A fitted model's guesses for real and hypothetical materials (not first-principles results).

Q: What does ML-r2SCAN+rVV10 give for amorphous (TeO2)0.491(Bi2O3)0.198(GeO2)0.311 (remark: a learned potential made the glass)?
A: The density ρ is 6.3 g/cm3.

Q: What does ML-r2SCAN+rVV10 with HSE06 band edges give for the As(01-12)/single-layer PdS2 junction (remark: this method failed a lab check)?
A: The electron barrier height is 0.6 eV.